ML-r2SCAN meta-GGA predicts that Ti3Nb15Al2W2 in No. 166 has a C_abs/V of a small sphere in water (400–700 nm) of 12.7 μm²/μm³.

ML-r2SCAN meta-GGA predicts that Ca6Al6GaSi3N15 in No. 19 has a mass per unit volume of 3.43 g/cm^3.